Surrogate-model predictions

{"compound": "InGaAs2", "system": "I on interstitial sites [+3], ordered zinc-blende", "method": "ML-estimated r2SCAN", "energy barrier for diffusion (excluding formation) [eV]": 1.29}
{"compound": "bixbyite In2O3", "system": "Hf on In's site next to Y on In's site", "method": "ML-estimated HSE06", "complex binding energy with E_F at mid-gap [eV]": 0.07}